Surrogate-model predictions

Task: estimate the ML-r2SCAN+rVV10 result for a film of hexagonal TaB<sub>2</sub>(10-11) on tetragonal Y<sub>2</sub>BiO<sub>2</sub>(101).
Answer: work of separation (WoS) 1.3 J/m^2

Task: estimate the ML-r2SCAN+rVV10 result for Fm-3m BaO(100) on R3m BaTiO3(11-20).
Answer: work of separation (WoS) 0.6 J/m^2

Task: estimate the ML-r2SCAN+rVV10 result for a film of hexagonal V<sub>2</sub>AlC(0001) on CsCl-type HoHg(111).
Answer: work of separation (WoS) 3.2 J/m^2

Task: estimate the ML-r2SCAN+rVV10 result for Im-3m W(110) on Fm-3m AgBr(100) (remark: this method failed a lab check: work of separation).
Answer: work of separation (WoS) 1.8 J/m^2

Q: What does ML-r2SCAN+rVV10 give for Pm-3m CuAu3(100) on P212121 BaGeO3(001) (remark: this method failed a lab check: work of separation)?
A: The work of separation (WoS) is 0.8 J/m^2.

Q: What does ML-r2SCAN+rVV10 give for CoAl(110) on a Li<sub>2</sub>CO<sub>3</sub>(001) substrate (remark: this method failed a lab check: a work of adhesion's change between two substrates)?
A: The interfacial cleavage energy is 0.4 J/m^2.

Q: What does ML-r2SCAN+rVV10 give for Fm-3m Cu(100) on I4/m Ba2CaWO6(001) (remark: this method failed a lab check: work of separation)?
A: The work of separation (WoS) is 1 J/m^2.

Q: What does ML-r2SCAN+rVV10 give for AgMg(110) on Sc2Si2O7(110) (thortveitite structure) (remark: this method failed a lab check: a work of adhesion's change between two substrates)?
A: The interfacial cleavage energy is 0.9 J/m^2.

Q: What does ML-r2SCAN+rVV10 give for a film of cubic CsH(110) on cubic SrCl<sub>2</sub>(110)?
A: The work of separation (WoS) is 0.5 J/m^2.

Task: estimate the ML-r2SCAN+rVV10 result for a film of L12 ThRh<sub>3</sub>(100) on orthorhombic ZrSi(010).
Answer: work of separation (WoS) 5 J/m^2

Q: What does ML-r2SCAN+rVV10 give for Fd-3m NdPt2(100) on P4/nmm BaHI(001) (remark: this method failed a lab check: work of separation)?
A: The work of separation (WoS) is 0.7 J/m^2.

Q: What does ML-r2SCAN+rVV10 give for Aea2 Si2CN4(100) on R-3m LiCoO2(0001)?
A: The work of separation (WoS) is 0.5 J/m^2.

Q: What does ML-r2SCAN+rVV10 give for a film of rhombohedral LaCuO<sub>3</sub>(01-12) on rhombohedral NaNO<sub>3</sub>(10-14) (remark: this method failed a lab check: work of separation)?
A: The work of separation (WoS) is 0.8 J/m^2.

Task: estimate the ML-r2SCAN+rVV10 result for P4/mmm NbIr(101) on P-3m1 CaZn2As2(10-11) (remark: this method failed a lab check: work of separation).
Answer: work of separation (WoS) 1.8 J/m^2

Q: What does ML-r2SCAN+rVV10 give for a film of hexagonal Tm(10-10) on cubic SrHg(100)?
A: The work of separation (WoS) is 2 J/m^2.

Q: What does ML-r2SCAN+rVV10 give for a film of orthorhombic PbBr<sub>2</sub>(001) on rhombohedral BaGeF<sub>6</sub>(11-20)?
A: The work of separation (WoS) is 0.2 J/m^2.

Q: What does ML-r2SCAN+rVV10 give for a film of cubic LuMg(110) on rock-salt TbAs(100)?
A: The work of separation (WoS) is 1.9 J/m^2.

Task: estimate the ML-r2SCAN+rVV10 result for Rh(111) on a N-terminated tungsten carbide-structured TaN(0001) substrate (remark: this method has passed no lab check, and failed one on pairs that react).
Answer: interfacial cleavage energy 3.1 J/m^2

Q: What does ML-r2SCAN+rVV10 give for Pb(111) on a W<sub>2</sub>C(101) substrate (remark: this method has passed no lab check, and failed one on pairs that react)?
A: The interfacial cleavage energy is 2.2 J/m^2.

Task: estimate the ML-r2SCAN+rVV10 result for Cmcm ZrSi2(010) on F-43m InAs(110) (remark: this method failed a lab check: work of separation).
Answer: work of separation (WoS) 1.8 J/m^2

Q: What does ML-r2SCAN+rVV10 give for W(110) on a Li<sub>2</sub>CO<sub>3</sub>(001) substrate (remark: this method failed a lab check: a work of adhesion's change between two substrates)?
A: The interfacial cleavage energy is 0.5 J/m^2.

Q: What does ML-r2SCAN+rVV10 give for Pm-3m SmRh(110) on Pm-3m SrTiO3(110) (remark: this method failed a lab check: work of separation)?
A: The work of separation (WoS) is 1.8 J/m^2.

Q: What does ML-r2SCAN+rVV10 give for a film of α-AlAsO<sub>4</sub>(01-12) on C-type Tm<sub>2</sub>O<sub>3</sub>(110)?
A: The work of separation (WoS) is 1.7 J/m^2.

Q: What does ML-r2SCAN+rVV10 give for a film of α-Al(111) on P-AuBr(001) (remark: this method failed a lab check: work of separation)?
A: The work of separation (WoS) is 0.3 J/m^2.